Calculated results with some random noise added

{"compound": "alpha-Al2O3", "space_group": "R-3c", "system": "v_O–C_O pair", "method": "approximate HSE06", "remark": "the host may rearrange around C_O–v_O(-2)", "charge-state transition level (−1/−2) referenced to the VBM [eV]": 4.79}
{"compound": "ZnGaInO4", "space_group": "P2/m", "system": "H_i–W_In pair, modeled as an ordered alloy", "method": "approximate HSE06", "remark": "W_In–H_i(+4) may not be converged; W_In(+3) may not be converged", "binding energy of the complex ((W_In-H_i)⁺⁴ formed from W_In⁺³ + H_i⁺¹, energy released on pairing) [eV]": -0.54}
{"compound": "4H-SiC", "system": "H interstitial migration, singly positive", "method": "approximate r2SCAN", "E_mig within the (0 0 1) plane [eV]": 0.33}
{"compound": "polar orthorhombic HfO2", "space_group": "Pca2_1", "system": "Sr_Hf–Sr_Hf pair", "method": "approximate HSE06", "binding energy of the complex ((Sr_Hf-Sr_Hf)⁰ formed from Sr_Hf⁰ + Sr_Hf⁰, energy released on pairing) [eV]": 0.03}
{"compound": "monoclinic ZrO2", "system": "vanadium interstitial migration, doubly positive, unpaired electrons: 3", "method": "approximate r2SCAN", "energy barrier for migration along [1 0 1] [eV]": 1.84}
{"compound": "GaN", "system": "Si_Ga–Cd_Ga pair", "method": "approximate HSE06", "binding energy of the complex (EF at the CBM, energy released on pairing) [eV]": 0.36}
{"compound": "Ge", "system": "v_Ge–Al_Ge pair", "method": "approximate HSE06", "binding energy of the complex ((Al_Ge-v_Ge)⁻³ formed from Al_Ge⁻¹ + v_Ge⁻², energy released on pairing) [eV]": 0.52}
{"compound": "β-Si3N4", "space_group": "P6_3/m", "system": "Hf_Si–B_Si pair", "method": "approximate HSE06", "binding energy of the complex ((B_Si-Hf_Si)⁻¹ formed from B_Si⁻¹ + Hf_Si⁰, energy released on pairing) [eV]": 0.44}
{"compound": "zircon-type ZrSiO4", "system": "P_Si–N_O pair", "method": "approximate HSE06", "remark": "N_O–P_Si(+6) may not be converged; N_O(+5) can rearrange into a lower defect; N_O(+5) may not be converged; the host may rearrange around N_O(+5)", "binding energy of the complex ((N_O-P_Si)⁺⁶ formed from N_O⁺⁵ + P_Si⁺¹, energy released on pairing) [eV]": -1.57}
{"compound": "diamond-cubic C", "system": "Sb interstitial migration, singly positive, unpaired electrons: 2", "method": "approximate r2SCAN", "remark": "The final single points moved r2SCAN's barrier by +0.16 eV, so it depends on the k-points, or on which electronic state a run finds; If the spin changes on the way, to 0 unpaired electrons, the barrier in r2SCAN could be as low as 5.20 eV; If the spin changes on the way, to 0 unpaired electrons, the barrier in HSE06 could be as low as 5.27 eV", "3D migration barrier [eV]": 6.36}
{"compound": "beta-Ga2O3", "space_group": "C2/m", "system": "Ca on Ga's site next to a vacancy of O", "method": "approximate HSE06", "binding energy of the complex ((Ca_Ga-v_O)⁺³ formed from Ca_Ga⁺¹ + v_O⁺², energy released on pairing) [eV]": 0.56}
{"compound": "CdTe", "system": "v_Te–Ag_Cd pair", "method": "approximate HSE06", "binding energy of the complex (EF at midgap, energy released on pairing) [eV]": 0.8}